Estimates for ideal, clean interfaces

Compound; Method; Remark; Work of separation [J/m²]
AlGaN₂(100) [wurtzite (11-20)]/Zr₂N₂S(0001); ML-estimated r²SCAN+rVV10; -; 1.97
V₂AlC(0001)/PbTi₃O₇(001); ML-estimated r²SCAN+rVV10; this method failed a lab check: work of separation; 2.97
Pmn21 TaIrTe4(001) on P-3m1 PtSe2(0001); ML-estimated r²SCAN+rVV10; -; 0.34
fcc Co(110)/MgGeO₃(111̄); ML-estimated r²SCAN+rVV10; this method failed a lab check: work of separation; 1.13
Cu₃Au(111)/KCl(110) (rock salt structure) stack; ML-estimated r²SCAN+rVV10; this method failed a lab check: a work of adhesion's change between two substrates; 0.47
Pnma TiB(101) on Pm-3m ThTe(110); ML-estimated r²SCAN+rVV10; -; 2.46
Rh(111)/TiAl-terminated Ti₃AlN(001) (antiperovskite structure) stack; ML-estimated r²SCAN+rVV10; this method has passed no lab check, and failed one on pairs that react; 4.84
Ba₃MgNb₂O₉(011̄1)/ZrSe₃(001); ML-estimated r²SCAN+rVV10; -; 0.49
RhTe(101̄0)/SrSn(010); ML-estimated r²SCAN+rVV10; -; 0.99
Sc(0001) on YB-ended YB2(11−21) (aluminium diboride structure); ML-estimated r²SCAN+rVV10; this method has passed no lab check, and failed one on pairs that react; 3.18
Pa-3 RuTe2(111) on Fm-3m K2S(111); ML-estimated r²SCAN+rVV10; -; 0.41
P4/mmm NbRu(111) on P213 RuSi(110); ML-estimated r²SCAN+rVV10; this method failed a lab check: work of separation; 4.88